Compound & Symmetry & System & Theory & Remark & Result \\
\hline
InAlP (75% In)/Ge interface, coherently strained to (001)-oriented In₀.₂₇Al₀.₇₃As & - & - & ML-HSE06 + SOC & this method failed a lab check & conduction band discontinuity ΔE_c (positive if higher in the second layer) -0.39 eV \\
amorphous Si14Te86 & - & - & ML-hybrid DFT (HSE06) & a learned potential made the glass & predicted electronic gap not counting tail states 1.34 eV \\
BaHf₂O₅ & C2/m, #12 & Al_Hf defect & ML-r2SCAN with HSE06 band edges & further charges may be stable & E(1−/0) - E_VBM 1.07 eV \\
BaMg3Sb3 & P63/mmc & (0001) surface & ML-DFT (r2SCAN) & - & workfunction 3.31 eV \\